Estimates from a network trained on simulations for materials that may not exist:

ML-r2SCAN predicts that Zn6VO4(NO4)3 (P1) has a hole effective mass mh* of 7.1 mₑ.
ML-r2SCAN+U gives MgCrF6 (Cm) a hole effective mass mh* of 11.9 mₑ.